Machine-learning estimates, not calculations

With estimated r²SCAN+rVV10, we obtain for I4/mmm HfH2(101) on I41md TaAs(001) a work of separation of 3.41 J/m². With estimated r²SCAN+rVV10, we obtain for R$\bar{3}$c TeO$_3$ (10$\bar{1}$1) on top of R$\bar{3}$c InF$_3$ (0001) a work of separation of 0.89 J/m². With estimated r²SCAN+rVV10, we obtain for W (110) in contact with BeAl$_2$O$_4$ (101) (remark: this method failed a lab check: a work of adhesion's change between two substrates) a work of separation of 2.09 J/m². With estimated r²SCAN+rVV10, we obtain for Pt (001) in contact with TiAl-ended Ti$_3$AlN (111) (remark: this method has passed no lab check, and failed one on pairs that react) a work of separation of 6.04 J/m².